Estimates, from a fitted model

# ML-estimated thermal conductivity [W/(m K)]; ML-estimated θ_D [K]; ML-estimated enthalpy of formation [eV per atom]
CeSi0.9Ge0.1: 1.9 281 -0.81
Li2AgAs (lithium silver arsenide): 2.3 300 -0.54
Tl5Pb2I4Br5: 0.28 107 -0.81
thallium(III) sulfide (Tl2S3): 0.74 142 -0.24
ZnO0.98S0.02: 25 425 -1.81
Cd0.91Be0.09Te: 2.0 165 -0.49
In0.81Ga0.19As (indium gallium arsenide): 8 254 -0.30
AgClO3Sb2 (P2_1/m, No. 11): 0.71 191 -1.15